Approximate values from a learned model for materials that may not exist (not first-principles results)

ML-DD-RSH-CAM run on magnesium molybdate (MgMoO4) (space group P2/c, #13), Nb_Mo defect (remark: further charges may be stable) finished: acceptor ionization energy (0/−) = 2.0 eV
ML-r²SCAN run on Co4As2O4S5 (space group P1) finished: incompressibility = 47 GPa
an ML model of a dielectric-dependent hybrid with spin–orbit coupling run on β-Al0.75Ga1.25O3/β-AlGaO3 heterostructure on a (−201) β-Al1.25Ga0.75O3 substrate (remark: this method failed a lab check) finished: barrier height for electrons going from the first layer to the second layer = 0.3 eV
ML-r²SCAN run on Pd5GeBi(001) slab (space group P4/mmm, #123) finished: γ_surf = 1.0 J m-2
ML-r²SCAN run on a-SiO2/a-HfO2 interface with Ga–Y oxide interlayer (cation ratio 50:50) (remark: a learned potential made the glass; this method failed a lab check; the HfO2 is largely crystalline) finished: ΔVt = -0.17 V
ML-r2SCAN+rVV10 run on melt-quenched amorphous ZrTaTiSiOx (Zr:Ta:Ti:Si = 50:28:13:9) (remark: a learned potential made the glass) finished: mass density ρ_m = 5.8 g/cc
ML-r2SCAN+rVV10 with HSE06 band edges run on Zn(0001) deposited on MoO3(100) (molybdite type) finished: Schottky barrier height for electrons = 0.4 eV
ML-r²SCAN run on La2Cu3AlGe4 (space group P-4m2, #115) finished: shear modulus G = 51 GPa
ML-r²SCAN run on Pt2Ag3 (space group R-3m, #166) finished: formation enthalpy = 0.0 eV per atom
ML-r²SCAN run on Mg3Si on top of HfO2 (remark: a learned potential made the glass) finished: rigid work of separation = 2.2 J m-2
ML-r2SCAN+rVV10 run on melt-quenched amorphous Ge–Te–Se (38 at.% Ge, 29 at.% Te and 33 at.% Se) (remark: a learned potential made the glass) finished: formation energy E_f = -0.1 eV per atom
ML-RPBE run on Cu2GaAlTe4(001) slab (space group I-42m, #121) finished: RPBE adsorption energy of H = 1.1 eV
ML-HSE06 run on BaSrSc44C34 (space group Cc, #9) finished: predicted band gap = 0.8 eV
ML-r2SCAN+rVV10 run on melt-quenched amorphous Sb–Se–S (44 at.% Sb, 50 at.% Se and 6 at.% S) (remark: a learned potential made the glass) finished: mass density ρ_m = 5.2 g/cc
ML-r2SCAN+rVV10 with HSE06 band edges run on R-3 MnTiO3(10-14) on P3221 SiO2(01-11), fit 2 finished: barrier height for holes going from the film to the substrate = 2.3 eV
ML-HSE06 with spin–orbit coupling run on In0.25Ga0.75Sb/GaSb heterostructure on a (001) InP substrate (remark: this method failed a lab check) finished: barrier height for electrons going from the first layer to the second layer = 0.2 eV
ML-r²SCAN run on Er4Sb3 (space group I-43d, #220) finished: incompressibility = 74 GPa
ML-HSE06 run on Mn3ReF8 (space group C222, #21) finished: predicted band gap = 3.5 eV
ML-r²SCAN run on Ca2CuO2Cl(0001) slab (space group R-3m, #166) finished: VBM depth below vacuum = 6.0 eV
ML-r²SCAN run on Y3Ga on top of ZrO2 (remark: a learned potential made the glass; this method failed a lab check) finished: effective work function (EWF) = 3.6 eV
ML-r2SCAN+U run on SrAl2V2Mo6O23 (space group Cc, #9) finished: m_h = 12 m_e
ML-r2SCAN+rVV10 run on Na2LaUSb6Se13 (space group P-1, #2) finished: m_h = 9 m_e
ML-r2SCAN+rVV10 run on TiAl(101) deposited on Si-terminated RuSi(111) (caesium chloride type) (remark: this method failed a lab check) finished: ideal work of separation = 3.5 J m-2
ML-r2SCAN+rVV10 run on monoclinic MgV2O6(001) on a tetragonal Cu2ZnGeSe4(001) substrate (remark: this method failed a lab check) finished: ideal work of separation = 0.4 J m-2
ML-r2SCAN with HSE06's shift run on melt-quenched amorphous Ti–Sb–Te (4 at.% Ti, 11 at.% Sb and 85 at.% Te) (remark: a learned potential made the glass; this method failed a lab check) finished: predicted Tauc gap = 0.5 eV
ML-r²SCAN run on largely disordered Sr3Mg on top of HfSiO4, with 2 interfacial O atoms per nm² (remark: a learned potential made the glass; this method failed a lab check) finished: effective work function (EWF) = 3.7 eV
ML-r²SCAN run on Ca11ZnIn4 (space group Cccm, #66) finished: shear modulus G = 18 GPa
ML-r2SCAN+rVV10 run on cubic ZrN(100) on a tetragonal Ti2N(210) substrate (remark: this method failed a lab check) finished: ideal work of separation = 3.0 J m-2
ML-r2SCAN+rVV10 run on Ba4Hf3Se10(112) slab (space group I4/mmm, #139) finished: γ_surf = 0.7 J m-2
ML-r2SCAN+rVV10 with HSE06 band edges run on TiSi2(010) [Cmcm]/cubic ZnSe2(100) contact (remark: this method failed a lab check) finished: Schottky barrier height for electrons = 1.2 eV
ML-r²SCAN run on amorphous Si42Ti33Nb25 oxide (remark: a learned potential made the glass) finished: static dielectric constant = 11
ML-r2SCAN+rVV10 run on melt-quenched amorphous Si-Al-B-O-N (cation ratio Si:Al:B = 49:40:11, N/(N+O) = 0.35) (remark: a learned potential made the glass) finished: formation energy E_f = -2.3 eV per atom